Surrogate-model predictions for known or invented materials (not calculations)

Calculations on a dilute Al impurity in hexagonal Hf (space group No. 194) with ML-r²SCAN yield a heat of solution from its element of -0.63 eV.